Surrogate-model predictions for real and hypothetical materials (not calculations):

ML-DFT (r2SCAN) run on SrAs2O6 (P-31m) finished: electron polaron binding = 137 meV
ML-r2SCAN+rVV10 run on trigonal hafnium ditelluride (0001)/tetragonal SmSF(001) finished: shortest distance across = 3.65 Å
ML-DFT (r2SCAN) run on Na2Te2OsO2 (No. 139) finished: largest atomic moment = 0.44 μB
ML-DFT (r2SCAN) run on Ba3Y4Pt4 (No. 71) finished: daylight through a 10 nm film = 40.6 %